Within ML-DFT-PBEsol, V3AlZn2Ag2S12(010) (Cc) is found to have an E_surf of 0.30 J m⁻².

Within ML-DFT-r2SCAN, Ag11Sr(103) (I41/amd) is found to have an E_surf of 0.93 J m⁻².